Estimated by a model fitted to DFT

According to ML-estimated HSE06, a complex of C at a site normally held by Si and the Fe_i defect at nearest-neighbour separation in α-quartz SiO2 [P3221] (remark: shallow levels aren't counted) has a ε(-1/-2) − E_V of 7.32 eV.

According to ML-predicted HSE06, the Cr interstitial paired with interstitial N at nearest-neighbour distance in beta-Si3N4 [P63/m] (remark: shallow levels aren't counted) has a depth of the -2/-3 level below the CBM of 0.5 eV.

According to ML-HSE06, Cr_i carrying total charge +2 in zinc-blende ZnSe has a migration barrier of 0.72 eV.

At the estimated HSE06 level, substitutional C on the O site immediately neighbouring the Sn-on-Ti substitution in anatase TiO2 [I41/amd] shows a fixed-charge binding energy (q = +4) of 0.26 eV.

According to ML-predicted r2SCAN, As atom at an interstitial site with charge +3 in α-Al2O3 has a migration barrier of 3 eV.

At the surrogate HSE06 level, Ga on Al's site next to interstitial Be in wurtzite AlN [P63mc] (remark: shallow levels aren't counted) shows a distance of the +2/0 level below the conduction band of 1.81 eV.

At the surrogate HSE06 level, C(i) in the -2 charge state in GaSb [F-43m] (zinc-blende) shows an energy barrier for diffusion (excluding formation) of 0.96 eV.

According to ML-HSE06, a complex of substitutional Si on the Zn site and Se at a site normally held by O at nearest-neighbour separation in wurtzite ZnO has a stabilization energy of the pair in Se_O(0) + Si_Zn(+2) → Se_O–Si_Zn(+2) of -0.31 eV.

At the estimated HSE06 level, interstitial Sc diffusion in BeO [P63mc] (wurtzite, charge +3) shows a hopping barrier for long-range diffusion of 2.05 eV.

According to estimated HSE06, Mg on Ge's site next to Nb on Ge's site in alpha-quartz GeO2 [P3121] has a binding energy (positive if they attract) (Mg_Ge(0) + Nb_Ge(+1) → Mg_Ge–Nb_Ge(+1)) of 0.92 eV.

At the ML-HSE06 level, the Ge_Si-S_Si pair in 4H-SiC [P63mc] shows a binding energy (positive if they attract) (between neutral defects) of 0.04 eV.

According to ML-predicted HSE06, interstitial Cu next to interstitial H in rock-salt MgO has a stabilization energy of the pair in Cu_i(+1) + H_i(+1) → Cu_i–H_i(+2) of -0.03 eV.